Surrogate-model predictions

orthorhombic Si2N2O, Sc on Si's site next to a vacancy of Si by estimated HSE06 → binding energy (attraction positive) for Sc_Si(-1) + v_Si(+1) → Sc_Si–v_Si(0) 1.9 eV
3C-SiC (F-43m), sodium at a silicon site next to a chromium atom at an interstitial site by estimated HSE06 → binding energy in the neutral charge state 4.33 eV